formula & symmetry & functional & predicted band gap E$_g$ [eV] \\
\hline
Ir7 Rh2 & No. 162 & ML-HSE06 & 0.0 \\
Cd4Se3O & P63mc & ML-HSE06 & 1.1 \\